Surrogate-model predictions

W5Si3(101) (W5Si3 type)/Cu(111) interface
functional: surrogate r²SCAN+rVV10
remark: this method has passed no lab check, and failed one on pairs that react
ideal work of separation (W_sep): 3.56 J/m2

ThNi2(0001) (P6/mmm)/Hf2Ge(112) (I4/mcm) interface
functional: surrogate r²SCAN+rVV10
separation work: 4.61 J/m2

P21/c MoO2(010) on Fm-3m NdS(100)
functional: surrogate r²SCAN+rVV10
separation work: 1.86 J/m2

Ru5Si3(010) (Pbam)/La(100) (Fm-3m) interface
functional: surrogate r²SCAN+rVV10
separation work: 3.6 J/m2

Nb2GaC(0001) (P63/mmc)/Co2MnGe(111) (Fm-3m) interface
functional: surrogate r²SCAN+rVV10
separation work: 5.19 J/m2

HoTl(100) (Pm-3m)/BaZrO3(100) (Pm-3m) interface
functional: surrogate r²SCAN+rVV10
remark: this method failed a lab check: work of separation
separation work: 2.26 J/m2

CuAl(001) (C2/m)/LaLuO3(001) (Pnma) interface
functional: surrogate r²SCAN+rVV10
remark: this method failed a lab check: work of separation
separation work: 1.83 J/m2

ZrRh3(100) (Pm-3m)/PtGe2(110) (Pnnm) interface
functional: surrogate r²SCAN+rVV10
separation work: 3.85 J/m2

CuPd(110) on Al2SiO5(101) (andalusite structure)
functional: surrogate r²SCAN+rVV10
remark: this method failed a lab check: a work of adhesion's change between two substrates
ideal work of separation (W_sep): 0.82 J/m2

P4132 Ta3Al2C(100) on Pnma Ru2Si(010)
functional: surrogate r²SCAN+rVV10
separation work: 4.42 J/m2

Ca(100) (Fm-3m)/Ba2MgWO6(110) (Fm-3m) interface
functional: surrogate r²SCAN+rVV10
remark: this method failed a lab check: work of separation
separation work: 1.58 J/m2

B6O(10-11) (R-3m)/NbBO4(110) (I41/amd) interface
functional: surrogate r²SCAN+rVV10
separation work: 3.31 J/m2

Sb(0001) (R-3m)/Hf3Te2(001) (I4/mmm) interface
functional: surrogate r²SCAN+rVV10
separation work: 0.32 J/m2

Ta2Si(101) (I4/mcm)/Ba2OTe(001) (P4/nmm) interface
functional: surrogate r²SCAN+rVV10
remark: this method failed a lab check: work of separation
separation work: 0.97 J/m2

R-3m Sr2NBr(10-14) on Fm-3m Li2O(111)
functional: surrogate r²SCAN+rVV10
separation work: 0.44 J/m2

Dy(0001) (P63/mmc)/TiRu(100) (Pm-3m) interface
functional: surrogate r²SCAN+rVV10
separation work: 4.03 J/m2